README: all listed values are machine-learned estimates of what the stated method would give and should not be cited as calculations or measurements. Some random noise has been added.

The entry for a vacancy on the In sublattice in the first coordination shell of La on the Ga sublattice in InGaAs2 (P-4m2) records the surrogate HSE06 neutral-pair binding energy as 0.5 eV.
Surrogate HSE06 | anatase TiO2 with Be substituting for Ti sitting right next to Ti at an interstitial site (remark: all defects neutral) | defect-defect binding energy | about 5.1 eV
We report the surrogate HSE06 binding energy for the nearest-neighbour configuration of a single Cr atom replacing C and Zr on the C sublattice in C (remark: all defects neutral) as about 2.2 eV.
Q: What is the surrogate HSE06 pair stabilization energy (energy saved by combining two neutral defects into a neutral complex) for a defect pair in 4H-SiC with a single Hf atom replacing Si next to the Sb_C substitutional defect? A: -0.3 eV.
For the pair dissociation energy (energy needed to split the neutral pair into isolated neutral defects) for the centre in monolayer WS2 resulting from the capture of one Zn atom adsorbed on the sheet by an empty W lattice site, the surrogate HSE06 value is 3.8 eV.
The surrogate HSE06 functional places the binding energy (drop in energy from two distant neutral defects to one neutral pair) for an interstitial B atom in the first coordination shell of Bi substituting for O in rutile GeO2 at about -0.25 eV.
